Machine-learning estimates, not calculations

{"formula": "tetragonal zirconia", "case": "C diffusing interstitially, -2 charge state", "xc": "surrogate r2SCAN", "migration barrier [eV]": 1.76}